Estimates for ideal, clean interfaces

crystal; method; remark; result
P6222 TaGe2(10-11) on Pm-3m LuMg(100); ML-r²SCAN+rVV10; -; work per unit area to separate the interface into two free surfaces 3.5 J/m2
film of rhombohedral CrI3 (0001) on orthorhombic LaOS (110); ML-r²SCAN+rVV10; -; work per unit area to separate the interface into two free surfaces 0.4 J/m2
film of rhombohedral NaRhO2 (10-14) on tetragonal ZnF2 (100); ML-r²SCAN+rVV10; -; work per unit area to separate the interface into two free surfaces 1 J/m2
film of rhombohedral CuGaO2 (01-12) on cubic AgCl (100); ML-r²SCAN+rVV10; -; work per unit area to separate the interface into two free surfaces 0.7 J/m2
Pm-3n Nb3Te(100) on P-4m2 AlInP2(001) [zincblende (100)]; ML-r²SCAN+rVV10; this method failed a lab check: work of separation; work per unit area to separate the interface into two free surfaces 2.6 J/m2
film of orthorhombic NiB (010) on rhombohedral RbNdSe2 (10-11); ML-r²SCAN+rVV10; this method failed a lab check: work of separation; work per unit area to separate the interface into two free surfaces 0.6 J/m2
I4/mmm NbGa3(001) on Cmcm ScSi(010); ML-r²SCAN+rVV10; -; work per unit area to separate the interface into two free surfaces 2.3 J/m2
film of tetragonal MgH2 (100) on cubic ScNiBi (110); ML-r²SCAN+rVV10; -; work per unit area to separate the interface into two free surfaces 1.4 J/m2
I4/mmm SrGa4(112) on P4mm BaTiO3(100); ML-r²SCAN+rVV10; this method failed a lab check: work of separation; work per unit area to separate the interface into two free surfaces 1.1 J/m2
film of cubic Cu (100) on orthorhombic PdSe2 (001); ML-r²SCAN+rVV10; this method failed a lab check: work of separation; work per unit area to separate the interface into two free surfaces 1.5 J/m2
film of cubic PrPt2 (110) on orthorhombic LaScO3 (100); ML-r²SCAN+rVV10; this method failed a lab check: work of separation; work per unit area to separate the interface into two free surfaces 1.8 J/m2
film of cubic Ta3Al2C (100) on cubic NiMnSb (110); ML-r²SCAN+rVV10; -; work per unit area to separate the interface into two free surfaces 3 J/m2
Immm Rb2PtS2(011) on R-3m NaLuS2(10-14); ML-r²SCAN+rVV10; -; work per unit area to separate the interface into two free surfaces 0.4 J/m2
film of tetragonal CoPt (001) on cubic HoHg (100); ML-r²SCAN+rVV10; -; work per unit area to separate the interface into two free surfaces 4.3 J/m2
film of monoclinic ZnWO4 (110) on tetragonal RbAgO (110); ML-r²SCAN+rVV10; -; work per unit area to separate the interface into two free surfaces 0.8 J/m2
film of cubic Mo3Ga (111) on orthorhombic LaOS (110); ML-r²SCAN+rVV10; this method failed a lab check: work of separation; work per unit area to separate the interface into two free surfaces 2.5 J/m2
film of tetragonal V3S (110) on cubic AgI (110); ML-r²SCAN+rVV10; this method failed a lab check: work of separation; work per unit area to separate the interface into two free surfaces 1.1 J/m2
film of tetragonal NbTe4 (111) on orthorhombic BaSiO3 (001); ML-r²SCAN+rVV10; this method failed a lab check: work of separation; work per unit area to separate the interface into two free surfaces 0.3 J/m2
film of cubic ScPt3 (111) on hexagonal Re (0001); ML-r²SCAN+rVV10; -; work per unit area to separate the interface into two free surfaces 5.1 J/m2
film of monoclinic Ni3Sn4 (001) on rhombohedral Ni3Se2 (01-12); ML-r²SCAN+rVV10; -; work per unit area to separate the interface into two free surfaces 1.4 J/m2
Pm-3m SrTiO3(110) on C2 BaTi2O5(10-1); ML-r²SCAN+rVV10; -; work per unit area to separate the interface into two free surfaces 1.6 J/m2
film of monoclinic Ni5Ge3 (110) on orthorhombic BaPdS2 (110); ML-r²SCAN+rVV10; this method failed a lab check: work of separation; work per unit area to separate the interface into two free surfaces 1.4 J/m2
interface between TiAl (101) and SrO (110) (rock salt type); ML-r²SCAN+rVV10; this method failed a lab check: a work of adhesion's change between two substrates; reversible work per unit area to separate the interface into two free surfaces 2.1 J/m2
film of cubic Li (111) on cubic TiRu (110); ML-r²SCAN+rVV10; -; work per unit area to separate the interface into two free surfaces 2.3 J/m2